Task: estimate the ML-r²SCAN result for Dy1 F2 Mo3 O11 Sc1 (P-1) (remark: without LO-TO splitting).
Answer: top zone-centre optical mode 975 1/cm

Q: What does ML-r²SCAN give for O6 Rb1 Ta1 Te1 (P-31c) (remark: without LO-TO splitting)?
A: The top zone-centre optical mode is 750 1/cm.

Task: estimate the ML-r²SCAN+U result for Cr1 O4 Y1 (I4₁22) (remark: without LO-TO splitting).
Answer: top zone-centre optical mode 885 1/cm

Q: What does ML-r²SCAN give for Al1 Co1 Ni1 O8 Sc3 (P-62m) (remark: without LO-TO splitting)?
A: The top zone-centre optical mode is 733 1/cm.

Task: estimate the ML-r²SCAN result for Fe1 S1 Te1 (P2₁/c) (remark: without LO-TO splitting).
Answer: top zone-centre optical mode 367 1/cm

Q: What does ML-r²SCAN give for As2 Ca1 K3 O8 (C2/m) (remark: without LO-TO splitting)?
A: The top zone-centre optical mode is 900 1/cm.

Q: What does ML-r²SCAN give for Ba2 Cs1 O3 Rb1 (P2₁/c) (remark: without LO-TO splitting)?
A: The top zone-centre optical mode is 423 1/cm.

Task: estimate the ML-r²SCAN+rVV10 result for ordered Zn₀.₅Cd₀.₅Se (Cm) (remark: without LO-TO splitting).
Answer: top zone-centre optical mode 216 1/cm

Q: What does ML-r²SCAN+rVV10 give for ordered Bi₂Te₁.₅Se₁.₅ (R3m) (remark: without LO-TO splitting)?
A: The top zone-centre optical mode is 168 1/cm.

Task: estimate the ML-r²SCAN result for B6 C2 O20 Tl8 W1 (R-3) (remark: without LO-TO splitting).
Answer: top zone-centre optical mode 1578 1/cm

Q: What does ML-r²SCAN give for Ag2 In2 S6 Ti1 (P-31m) (remark: without LO-TO splitting)?
A: The top zone-centre optical mode is 315 1/cm.

Q: What does ML-r²SCAN give for H1 O2 Rh1 (Cc) (remark: without LO-TO splitting)?
A: The top zone-centre optical mode is 2262 1/cm.

Task: estimate the ML-r²SCAN result for Au2 Cu1 Ta1 Te4 (P-42c) (remark: without LO-TO splitting).
Answer: top zone-centre optical mode 206 1/cm

Q: What does ML-r²SCAN+U give for Co2 O6 Sr3 (C2/c) (remark: without LO-TO splitting)?
A: The top zone-centre optical mode is 618 1/cm.

Q: What does ML-r²SCAN+U give for Br1 Gd1 O4 W1 (I4cm) (remark: without LO-TO splitting)?
A: The top zone-centre optical mode is 1014 1/cm.

Task: estimate the ML-r²SCAN+rVV10 result for Pb3Bi2S6 (Cmcm) (remark: without LO-TO splitting).
Answer: top zone-centre optical mode 281 1/cm